Predictions of a model fitted to DFT for known or invented materials (not calculations).

crystal; symmetry; theory; result
Ba4Zn3Sn3P8Rh2; I4mm; ML-r²SCAN; colour CIELAB (L*) 70
As2 Ca1 La1 Pd1; C2/m; ML-r²SCAN; hydrostatic bulk modulus 68 GPa